Surrogate-model predictions

We ran ML-estimated HSE06 on La_Ga with a neighbouring V_Ga in the -3 charge state in GaSb (zinc-blende) and found that its energy barrier for diffusion (excluding formation) is 2.21 eV. We ran ML-r2SCAN on interstitial P atoms carrying total charge +5 in MgO (rock-salt) and found that its migration barrier is 3.27 eV. When migration of the vanadium interstitial in hexagonal La₂O₃ (P-3m1, trigonal) (q=0) is calculated with ML-predicted r2SCAN, the migration barrier is 1.27 eV. When mobile interstitial Sb, q = +3 in fluorite CaF2 is calculated with estimated HSE06, the migration barrier is 1.94 eV. When the Cr_N–V_N complex in ZrN (Fm-3m) (rock-salt) is calculated with estimated r2SCAN, the migration barrier is 3.84 eV. We ran surrogate HSE06 on C atom at an interstitial site in the 0 charge state in HfO2 (monoclinic) and found that its diffusion barrier is 2.13 eV. We ran ML-predicted r2SCAN on Ru migration by the interstitial mechanism in CdTe (F-43m) (zinc-blende, charge +1) and found that its diffusion barrier is 0.53 eV. We ran ML-r2SCAN on the S_C–V_C complex in the +2 charge state in SiC (P63mc) (4H) and found that its kinetic barrier to long-range diffusion is 4.78 eV. We ran ML-estimated HSE06 on interstitial Ru atoms with charge +2 in ZnO (P63mc) (wurtzite) and found that its migration barrier is 1.4 eV. When vacancy-mediated Cr_C (V_C partner) carrying total charge -2 in diamond is calculated with estimated r2SCAN, the migration energy is 7.5 eV. When mobile interstitial F in the -1 charge state in Sc2O3 (bixbyite) is calculated with estimated HSE06, the migration barrier is 1.73 eV. We ran estimated r2SCAN on interstitially diffusing Ta in the +5 charge state in ZnTe (F-43m) (zinc-blende) and found that its activation energy for migration is 1.9 eV. When Pt in interstitial configuration in the +2 charge state in rutile GeO2 is calculated with estimated HSE06, the migration barrier is 1.25 eV. When Na substituting Ga and migrating via a Ga vacancy carrying total charge -5 in Ga2O3 (C2/m) (β-phase) is calculated with estimated r2SCAN, the migration energy is 1.97 eV. We ran surrogate HSE06 on W_i carrying total charge +1 in Y3Al5O12 (garnet) and found that its long-range migration barrier is 1.29 eV. When H interstitial carrying total charge -1 in InP (zinc-blende) is calculated with surrogate r2SCAN, the migration enthalpy is 1.12 eV. We ran ML-predicted r2SCAN on H migration by the interstitial mechanism in Pt (Fm-3m) (fcc) and found that its long-range migration barrier is 0.61 eV. When C migration by the interstitial mechanism in Si (Fd-3m) (diamond-cubic, charge -1) is calculated with surrogate HSE06, the activation energy for migration is 0.57 eV. When Ru_Ni with a neighbouring V_Ni in fcc Ni is calculated with ML-predicted r2SCAN, the migration barrier is 1.42 eV. We ran estimated r2SCAN on diffusing Zr interstitials carrying total charge +2 in zinc-blende ZnSe and found that its energy barrier for diffusion (excluding formation) is 1.32 eV. We ran ML-r2SCAN on Ta(i) carrying total charge +2 in BeO (P63mc) (wurtzite) and found that its hopping barrier for long-range diffusion is 2.08 eV. When B on N moving with a neighbouring V_N in WC-type TaN is calculated with ML-r2SCAN, the activation energy for migration is 4.66 eV. When interstitial Au diffusion in HfSiO4 (I41/amd) (zircon-type, charge +2) is calculated with estimated r2SCAN, the energy barrier for diffusion (excluding formation) is 0.51 eV. When C_int with charge 0 in zircon, ZrSiO4 is calculated with ML-predicted r2SCAN, the migration energy is 1.69 eV.